Machine-learning estimates, not calculations

Within estimated HSE06, Ga in place of one C atom beside a B_Si substitution in 4H-SiC (remark: shallow levels aren't counted) is found to have a depth of the +1/0 level below the CBM of 2.43 eV.

Within ML-estimated HSE06, the Ag_Ga-K_Ga complex in β-Ga2O3 (remark: shallow levels aren't counted) is found to have a transition level below conduction band (-1/-2) of 2.35 eV.

A Cu_i interstitial beside As on the O site in Hf0.5Zr0.5O2 in hafnia's polar orthorhombic form, with Hf and Zr in alternate (001) planes was studied in ML-estimated HSE06 (remark: shallow levels aren't counted), where its depth of the +7/+6 level below the CBM equals 4.28 eV.